To the reader: each result here is what a machine-learned model estimates the named functional would give, not a calculation or measurement. Some random noise has been added.

For one C atom in place of a host Si atom sitting between the TiB film and the Si(001) surface (remark: an idealized interface), ML-DFT-r2SCAN gives the solute segregation energy (energy with the dopant at its preferred interface site less that with it in the semiconductor) as -1.08 eV.
We consider a nearest-neighbor V_Mg–C_Mg pair in B1 MgO, for which the ML-DFT-HSE06 association energy (> 0 is attractive) for neutral pair from neutral constituents is 4.46 eV.
Based on ML-DFT-r2SCAN, the best-site segregation energy for an extra W atom between lattice sites at an interface site in the amorphous Y0.8Al0.2O1.5/Si(001) stack (remark: an idealized interface; a learned potential made the glass) is estimated at 0.28 eV.
The short answer is that the ML-DFT-r2SCAN bulk-to-interface segregation energy for the Zn-on-Si substitution at the Zr2Si/Si(111) interface (remark: an idealized interface) is -1.79 eV.
Based on ML-r2SCAN+rVV10, the relaxed film-substrate work of separation for an interface holding H at a coverage of 1 ML between Bi(0001) and YB6(111) (remark: this method has passed no lab check, and failed one on pairs that react) is estimated at 0.4 J/m2.
Going by ML-DFT-r2SCAN, the segregation energy (dopant energy at the best interface site minus that inside the semiconductor) for an interface between Os (hcp) and Ge(001) containing Cu at an interstitial site (remark: an idealized interface) should be -1.88 eV.
The entry for Sb on As's site next to Se on As's site in CuAu-I ordered InGaAs2 (P-4m2, an ordered alloy) records the ML-DFT-HSE06 E_bind (energy released on pairing) for neutral defects as 0.4 eV.
With ML-DFT-r2SCAN, the interfacial segregation energy (energy at the preferred interface site, taking the semiconductor interior as zero) for the Zr3Si2/Ge(110) interface with interstitial Au (remark: an idealized interface) is about -2.10 eV.
Estimated relaxed work of separation (impurity left on the energetically preferred surface) for W(110) bonded to TiC(110) with F at 0.50 monolayer coverage in between (remark: not checked against measurements) (ML-DFT-r2SCAN): about 1.08 J/m2.
Applied to the (P<sub>Ge</sub> + Cl<sub>i</sub>) complex in Ge, ML-DFT-HSE06 gives the E<sub>bind</sub> for neutral pair from neutral constituents (isolated defects minus complex) as 0.2 eV.
For a complex of a monovacancy and Y on a lattice site in diamond cubic silicon (Fd3̄m), we find the ML-DFT-HSE06 pair binding energy (energy cost of separating the pair) for neutral pair from neutral constituents to be 3.5 eV.
We report the ML-DFT-HSE06 pair binding energy (neutral defects, energy released on pairing) for a pair made of an interstitial Zr atom and an interstitial Ru atom in diamond cubic silicon as about 1.1 eV.
For a single Zn interstitial where Sc3Si5 meets Si(001) (remark: an idealized interface), the dopant segregation energy at the ML-DFT-r2SCAN level of theory is -2.38 eV.
ML-DFT-r2SCAN puts the impurity-modified work of separation for YAlO3(100) covered first with 9.6 atoms/nm² of Al and then with In(101) (remark: not checked against measurements) at 1.0 J/m2.
